Estimated by a model fitted to DFT

{"compound": "monoclinic ZrO2", "space_group": "#14", "system": "As_{Zr}–Cr_{i}", "method": "ML-predicted HSE", "binding energy (positive if they attract) (As_Zr(0) + Cr_i(+1) → As_Zr–Cr_i(+1)) [eV]": 1.39}
{"compound": "w-AlN", "system": "Ca_{Al}–Mo_{Al}", "method": "surrogate HSE", "binding energy (positive if they attract) (Ca_Al(-1) + Mo_Al(0) → Ca_Al–Mo_Al(-1)) [eV]": 0.2}
{"compound": "3C-SiC", "space_group": "#216", "system": "S_{C}–Ti_{Si}", "method": "surrogate HSE", "binding energy (positive if they attract) (Fermi level at the conduction band's bottom) [eV]": 0.58}
{"compound": "ZnGaInO4", "space_group": "#10", "system": "Mg_{Ga}–O_{Ga}, ordered alloy phase", "method": "surrogate HSE", "binding energy (positive if they attract) (between neutral defects) [eV]": 2.58}
{"compound": "polar orthorhombic HfO2", "space_group": "#29", "system": "F_{i}–H_{i}", "method": "surrogate HSE", "binding energy (positive if they attract) (F_i(0) + H_i(+1) → F_i–H_i(+1)) [eV]": 0.2}
{"compound": "c-In2O3", "system": "Cl_{O}–Zn_{In}", "method": "ML-HSE", "binding energy (positive if they attract) (Cl_O(+1) + Zn_In(+1) → Cl_O–Zn_In(+2)) [eV]": 0.24}
{"compound": "diamond cubic Si", "space_group": "#227", "system": "C_{i}–Na_{i}", "method": "ML-predicted HSE", "binding energy (positive if they attract) (C_i(-1) + Na_i(+1) → C_i–Na_i(0)) [eV]": 1.07}
{"compound": "ordered Hf0.5Zr0.5O2", "space_group": "#7", "system": "B_{Hf}–Ta_{Hf}, ordered alloy phase", "method": "surrogate HSE", "binding energy (positive if they attract) (between neutral defects) [eV]": 4.01}
{"compound": "C", "space_group": "#227", "system": "Sc_{C}–N_{i}", "method": "ML-predicted HSE", "binding energy (positive if they attract) (Sc_C(-1) + N_i(-1) → Sc_C–N_i(-2)) [eV]": 0.24}
{"compound": "diamond-cubic Ge", "space_group": "Fd-3m", "system": "Te on Ge's site next to interstitial Na", "method": "surrogate HSE", "binding energy (positive if they attract) (Te_Ge(+2) + Na_i(+1) + 2 e⁻ → Te_Ge–Na_i(+1)) [eV]": 0.13}
{"compound": "beta-Si3N4", "space_group": "P63/m", "system": "Ta on Si's site next to interstitial O", "method": "ML-HSE", "binding energy (positive if they attract) (Ta_Si(-1) + O_i(-2) → Ta_Si–O_i(-3)) [eV]": 0.2}
{"compound": "cubic GaAs", "system": "F_{As}–P_{As}", "method": "ML-HSE", "binding energy (positive if they attract) (F_As(+2) + P_As(0) → F_As–P_As(+2)) [eV]": 0.11}
{"compound": "zincblende InP", "space_group": "#216", "system": "As_{In}–Mo_{In}", "method": "ML-HSE", "binding energy (positive if they attract) (Fermi level at mid-gap) [eV]": 0.11}
{"compound": "α-quartz SiO2", "space_group": "P3221", "system": "interstitial F next to interstitial Li", "method": "ML-predicted HSE", "binding energy (positive if they attract) (Fermi level at the valence band's top) [eV]": -0.67}
{"compound": "wurtzite ZnO", "space_group": "#186", "system": "Cu_{Zn}–Hf_{Zn}", "method": "ML-predicted HSE", "binding energy (positive if they attract) (Cu_Zn(0) + Hf_Zn(+2) + e⁻ → Cu_Zn–Hf_Zn(+1)) [eV]": 0.81}
{"compound": "zincblende Si0.5Ge0.5", "space_group": "#216", "system": "Sn_{Ge}–Na_{i}, ordered alloy phase", "method": "ML-HSE", "binding energy (positive if they attract) (Fermi level at mid-gap) [eV]": 0.11}
{"compound": "α-Al2O3", "system": "Ta_{Al}–Te_{O}", "method": "ML-estimated HSE", "binding energy (positive if they attract) (Ta_Al(+1) + Te_O(0) → Ta_Al–Te_O(+1)) [eV]": 0.65}
{"compound": "CuAu-I ordered In0.5Ga0.5As", "space_group": "#115", "system": "Cd_{Ga}–Va_{As}, ordered alloy phase", "method": "ML-predicted HSE", "binding energy (positive if they attract) (between neutral defects) [eV]": 1.5}
{"compound": "wurtzite GaN", "system": "P_{N}–Re_{Ga}", "method": "surrogate HSE", "binding energy (positive if they attract) (between neutral defects) [eV]": 0.51}
{"compound": "cubic BAs", "space_group": "F-43m", "system": "Ti on B's site next to interstitial F", "method": "surrogate HSE", "binding energy (positive if they attract) (between neutral defects) [eV]": 2.21}